Learned estimates of DFT results for materials that may not exist (not first-principles results)

Au3Br11Cs2Fr in C2, for T = 300 K by ML-r2SCAN+rVV10 -> isotopically pure lattice thermal conductivity 0.240 W/m·K
O5Sc2Zr in Pnma, for T = 300 K by ML-DFT (r2SCAN) -> isotopically pure lattice thermal conductivity 2.62 W/m·K
F6RaSn in R-3, for T = 300 K by ML-DFT (r2SCAN) -> isotopically pure lattice thermal conductivity 1.71 W/m·K
AlCaO4Y in Aem2, for T = 300 K by ML-DFT (r2SCAN) -> isotopically pure lattice thermal conductivity 7.1 W/m·K